Within ML-HSE06, AlVWO6 (P42nm) is found to have a refractive index n of 2.26.